Estimates, from a fitted model

# ML-estimated band gap [eV]
NiTl₄I₆: 1.66
SnH₅CI₁.₄₇Br₁.₅₃N₂ (Amm2, orthorhombic): 1.83
PrKGeS₄: 3.16
Ga₀.₂Al₀.₈N: 5.32
Ba0.3SrPb1.7O5: 2.04
InP₀.₇₇As₀.₂₃: 1.16
DyFe0.9Co0.1O3: 1.97
Na2Pr6Eu3Er2O16: 2.58
Mg2Ge0.53Si0.47: 0.74
ordered BaSrB₂O₅: 5.45
GaP₈S₁₇: 2.59
Yb2PbO4: 3.65
Hf₀.₂Mo₀.₈Se₂: 1.03
NaTbSe₂: 2.96
Na₅La₆Fe₂Sb₃O₂₂: 2.38
CaNa3MnC3: 1.25
Bi₀.₃Sb₂.₇Te₂S: 0.36
O₀.₅Cl₀.₅: 4.73
BaF3Na: 10.09
Mg₄Sb₂Se₆O₂₁ (Fdd2, orthorhombic): 4.41
In₁.₉Al₀.₁Te₃: 1.08
Na₃Te (P6₃/mmc, hexagonal): 2.18
GaP₀.₇Sb₀.₃: 1.71
Mg₀.₉Zn₀.₁Co₂O₄: 2.13